{"compound": "CdTe(001) contacted by Nb5Si3", "method": "ML-r2SCAN meta-GGA", "γ_int [J m⁻²]": 1.13}
{"compound": "Na3 Nb5 Ni1 O11", "space_group": "No. 166", "method": "ML-r2SCAN meta-GGA", "shear elastic modulus [GPa]": 73}
{"compound": "I4/mmm Ba2ZrO4(001) on Fm-3m Ni(100)", "method": "ML-r2SCAN+rVV10", "remark": "this method failed a lab check", "separation work [J m⁻²]": 1.32}
{"compound": "Au2 Ga2 Sn1", "space_group": "No. 108", "method": "ML-r2SCAN meta-GGA", "shear elastic modulus [GPa]": 17.1}
{"compound": "Na(110)/lithiophosphate-structured Li3PO4(110) interface", "method": "ML-r2SCAN+rVV10 with HSE06 band edges", "electron barrier height [eV]": 2.92}
{"compound": "ZrPd3 on F-terminated diamond(001)", "method": "ML-r2SCAN meta-GGA", "γ_int [J m⁻²]": -2.20}
{"compound": "Hf2Cr3Si", "space_group": "R-3m", "system": "Si and Hf on each other's sites, charge: 0", "method": "ML-r2SCAN meta-GGA", "antisite pair formation energy (nearby sites) [eV]": 2.41}
{"compound": "C10H5F3N4S", "space_group": "No. 2", "system": "antisite H on the F sublattice (H_{F})", "method": "ML-DD-RSH-CAM", "remark": "further charges may be stable", "(+/0) charge transition level above the VBM [eV]": 0.87}
{"compound": "non-crystalline Si0.13As0.49Sb0.09Te0.29", "method": "ML-r2SCAN+rVV10", "remark": "a learned potential made the glass", "Young's modulus [GPa]": 24.5}
{"compound": "a-Mo0.88P0.12", "method": "ML-r2SCAN meta-GGA", "remark": "a learned potential made the glass", "E_form [eV per atom]": 0.13}
{"compound": "Rb3PaNp3S8", "space_group": "R-3m", "method": "ML-r2SCAN+rVV10", "conduction-band effective mass [m0]": 0.79}
{"compound": "Al1 B2 Ni8", "space_group": "No. 12", "method": "ML-DFT (PBEsol)", "shear elastic modulus [GPa]": 76}